Output of a DFT surrogate for real and hypothetical materials:

[ML-HSE] K₃In₈Hg₂Te₁₇Au₅ in Cmcm, Br_Te defect (remark: further charges may be stable): transition level above valence band (0/-1) = 0.92 eV
[ML-r2SCAN with HSE06 band edges] InSiP₃ in Pnma, C_P defect (remark: further charges may be stable): transition level above valence band (0/-1) = 0.03 eV